BiScS3 (P21/m), Zr on Sc's site, in the growth that favours it most
functional: ML-r2SCAN+rVV10 with HSE06 band edges
remark: further charges may be stable
formation energy (EF = Eg/2): -0.10 eV

CaSc2O4 (Cmcm), Nd on Ca's site, in the growth that favours it most
functional: ML-r2SCAN with HSE06 band edges
remark: further charges may be stable
formation energy (EF = Eg/2): -1.93 eV

AlScCO (P6_3mc, #186), N_O, in the growth that favours it most
functional: ML-r2SCAN with HSE06 band edges
remark: further charges may be stable
formation energy (EF = Eg/2): 0.74 eV

InAl₂P₃ (Cc), Dy atom occupying an In lattice site, in the growth environment that most promotes this defect
functional: ML-r2SCAN with HSE06 band edges
remark: further charges may be stable
formation energy (EF = Eg/2): 1.97 eV

Sr2PbS4 (strontium lead sulfide) (Ama2, #40), Pb_S, in the growth that favours it most
functional: ML-r2SCAN+rVV10 with HSE06 band edges
remark: further charges may be stable
formation energy (EF = Eg/2): 2.22 eV

BP (F-43m, #216), C_P, in the growth that favours it most
functional: ML-r2SCAN with HSE06 band edges
remark: further charges may be stable
formation energy (EF = Eg/2): 1.45 eV

MgGeAs2 (P212121), As on Ge's site, in the growth that favours it most
functional: ML-r2SCAN+rVV10 with HSE06 band edges
remark: further charges may be stable
formation energy (EF = Eg/2): 1.05 eV

Mg2Sn2AsP3 (C2), Ge on As's site, in the growth that favours it most
functional: ML-r2SCAN with HSE06 band edges
remark: further charges may be stable
formation energy (EF = Eg/2): 1.55 eV

WS2 (tungsten sulfide) (R3m, #160), S_W, in the growth that favours it most
functional: ML-r2SCAN+rVV10 with HSE06 band edges
remark: further charges may be stable
formation energy (EF = Eg/2): 3.37 eV

Sr2YSbO6 (P21/c), C on O's site, in the growth that favours it most
functional: ML-r2SCAN with HSE06 band edges
remark: further charges may be stable
formation energy (EF = Eg/2): 5.44 eV

NbS3 (niobium sulfide) (P-1, #2), As_S, in the growth that favours it most
functional: ML-r2SCAN+rVV10 with HSE06 band edges
remark: further charges may be stable
formation energy (EF = Eg/2): 0.85 eV

K2AgSbS4 (I-42m, #121), Vac_Sb, in the growth that favours it most
functional: ML-r2SCAN with HSE06 band edges
remark: further charges may be stable
formation energy (EF = Eg/2): 1.92 eV